## amorphous Zn34Si27Pb24Ga15 oxide
ML-r2SCAN+rVV10 results
remark: a learned potential made the glass
gravimetric density: 5.45 g/cc